Learned estimates of DFT results for real and hypothetical materials:

With ML-HSE06, we obtain for monoclinic BaGa3SbP2PbO11 (Pm) an electronic dielectric constant of 3.50.